Surrogate-model predictions

ML-r²SCAN+rVV10 predicts that TiO (001) deposited on LaSb (100) has an ideal work of separation of 1.48 J m-2.
ML-r²SCAN+rVV10 gives CaCl2 (100) deposited on SnO2 (110) an ideal work of separation of 1.16 J m-2.
ML-r²SCAN+rVV10 predicts that Cmcm Nb2B3(111) on P-6m2 TaN(10-10) has an ideal work of separation of 2.12 J m-2.
ML-r²SCAN+rVV10 predicts that AgMg (110) on top of HfO2 (001) (baddeleyite structure) (remark: this method failed a lab check: a work of adhesion's change between two substrates) has an ideal work of separation of 1.19 J m-2.
ML-r²SCAN+rVV10 predicts that P21/m MoTe2(001) on Im-3m Cr(100) has an ideal work of separation of 1.35 J m-2.
ML-r²SCAN+rVV10 gives R-3m Ba3Nb2O8(0001) on P-3m1 Ba5Ta4O15(0001) an ideal work of separation of 1.61 J m-2.
ML-r²SCAN+rVV10 predicts that K(110) on HfO2(−111) (baddeleyite structure) (remark: this method failed a lab check: a work of adhesion's change between two substrates) has an ideal work of separation of 0.64 J m-2.
ML-r²SCAN+rVV10 predicts that Pt2Ge (11-21) deposited on TiAl (101) has an ideal work of separation of 4 J m-2.
ML-r²SCAN+rVV10 predicts that tetragonal MoO2 (101) deposited on CuAl2 (110) has an ideal work of separation of 2.52 J m-2.
ML-r²SCAN+rVV10 gives V2GaC (10-10) deposited on Hf2Si (101) an ideal work of separation of 2.41 J m-2.
ML-r²SCAN+rVV10 predicts that Pm-3m BaZrO3(100) on Pm-3m CsPbBr3(100) has an ideal work of separation of 1.04 J m-2.
ML-r²SCAN+rVV10 predicts that Al (111) deposited on GeS (001) (remark: this method failed a lab check: work of separation) has an ideal work of separation of 0.45 J m-2.
ML-r²SCAN+rVV10 predicts that P42/mnm TiO2(110) on Pnma YCuS2(100) has an ideal work of separation of 1.37 J m-2.
ML-r²SCAN+rVV10 gives Tb (0001) deposited on HfB12 (100) an ideal work of separation of 4.39 J m-2.
ML-r²SCAN+rVV10 gives YRh2 (110) deposited on TiN (100) an ideal work of separation of 2.43 J m-2.
ML-r²SCAN+rVV10 gives PtSi (100) deposited on Co2Si (001) an ideal work of separation of 3.75 J m-2.
ML-r²SCAN+rVV10 gives Cmcm Zr3AlN(001) on Pm-3m YPt3(100) an ideal work of separation of 5.2 J m-2.
ML-r²SCAN+rVV10 predicts that La2Zr2O7 (110) deposited on YF3 (010) has an ideal work of separation of 0.8 J m-2.
ML-r²SCAN+rVV10 gives Zn (0001) deposited on YbHg (100) an ideal work of separation of 2.04 J m-2.
ML-r²SCAN+rVV10 gives CoPt (001) deposited on Hf5Te4 (100) an ideal work of separation of 2.35 J m-2.
ML-r²SCAN+rVV10 predicts that Fd-3m LuRh2(100) on Pm-3m PrCd(100) has an ideal work of separation of 3.75 J m-2.
ML-r²SCAN+rVV10 gives XeF3 (10-1) deposited on AgYTe2 (101) an ideal work of separation of 3.08 J m-2.
ML-r²SCAN+rVV10 gives Hf (0001) deposited on LaRu2 (100) an ideal work of separation of 4.15 J m-2.
ML-r²SCAN+rVV10 predicts that ZrSiS (001) deposited on HfRu (110) has an ideal work of separation of 2.01 J m-2.
ML-r²SCAN+rVV10 gives Pd3B (001) deposited on NbGa3 (001) an ideal work of separation of 3.03 J m-2.
ML-r²SCAN+rVV10 gives Pnma IrSi(010) on Pm-3m LaZn(110) an ideal work of separation of 3.08 J m-2.
ML-r²SCAN+rVV10 gives P63/mmc MnAs(10-11) on Fm-3m AcH2(111) an ideal work of separation of 1.62 J m-2.
ML-r²SCAN+rVV10 gives Fe (110) deposited on CaAgP (0001) (remark: this method failed a lab check: work of separation) an ideal work of separation of 1.34 J m-2.
ML-r²SCAN+rVV10 gives SrAg5 (10-10) deposited on InVO4 (010) (remark: this method failed a lab check: work of separation) an ideal work of separation of 2.05 J m-2.
ML-r²SCAN+rVV10 gives Pm-3m CoGa(110) on I4/mmm SrGa4(112) an ideal work of separation of 1.98 J m-2.
ML-r²SCAN+rVV10 predicts that Pm-3m ScPt3(100) on Fm-3m AgCl(110) (remark: this method failed a lab check: work of separation) has an ideal work of separation of 1.92 J m-2.
ML-r²SCAN+rVV10 predicts that Sc2S3 (001) deposited on cubic ZnS (110) has an ideal work of separation of 1.14 J m-2.